Fe2Hf3Sn4 in Fmmm, #69 by ML-r²SCAN -> formation energy -0.2 eV/atom
a-ZrHfAlOx (Zr:Hf:Al = 50:26:24) by ML-r2SCAN+rVV10 (remark: a learned potential made the glass) -> formation energy -3.6 eV/atom
amorphous Si67C25Al8 oxide by ML-r2SCAN with HSE06's shift (remark: a learned potential made the glass; this method failed a lab check) -> estimated Tauc gap 7.3 eV
ZnS(001)–Nb3Pb interface by ML-r²SCAN -> interface energy 0.4 J/m²
SrV2F12 in C2/c, #15 by ML-r2SCAN+U -> estimated band gap 3.4 eV
Y3Mg14Sc5Ni2 in P1, #1 by ML-r²SCAN -> plasma frequency 2.3 eV
La4Y2Te9 in Fddd, Te vacancy by ML-HSE06 (remark: further charges may be stable) -> transition level above valence band (+1/0) 1.3 eV
crystalline W3TiN4/a-HfO2 interface by ML-r²SCAN (remark: a learned potential made the glass) -> unrelaxed work of separation 2.4 J/m²
Ag3Sn/a-HfO2 interface by ML-r²SCAN (remark: a learned potential made the glass) -> unrelaxed work of separation 0.5 J/m²
V2WSe2S4 in P3m1 by ML-HSE06 -> estimated band gap 0.3 eV
YAgIn2 in P4/mmm, #123 by ML-r²SCAN -> plasma frequency 5.6 eV
(20-1) LiCr5C9Se8 surface in C2/m, #12 by ML-LDA -> work function 5.2 eV